Machine-learning estimates, not calculations

ML-HSE06 predicts that the F_i-N_i associate in monoclinic HfO2 has an E_bind for Fermi energy at the conduction band edge (> 0 is attractive) of -0.1 eV.